# Values estimated by a neural network for known or invented materials (not simulated directly)

With ML-r²SCAN, we obtain for Sr6Sc3Ag15Ge2S22 [C2/c] a hole mass of 1.2 m_e.
Calculations on triclinic Ba₂F₁₂Hg₂Ti [P1] with ML-r²SCAN yield a hole mass of 11 m_e.
Calculations on tetragonal Br₄Cl₂Rb₂Tc [I4/mmm] with ML-r2SCAN+rVV10 yield a hole mass of 2.2 m_e.
With ML-r2SCAN+U, we obtain for trigonal F₄₈Na₇NpRb₈Ti₇ [P312] a hole mass of 48 m_e.
With ML-r2SCAN+rVV10, we obtain for C7H9ClAs4O2 [P-1] a hole mass of 6 m_e.
Calculations on AgSiTe2 [P21/c] with ML-r2SCAN+rVV10 yield a hole mass of 0.7 m_e.
With ML-r2SCAN+U, we obtain for monoclinic F₇PuTl₃ [Cm] a hole mass of 7 m_e.
Calculations on rhombohedral GdKS₂ [R3̄m] with ML-r²SCAN yield a hole mass of 1.1 m_e.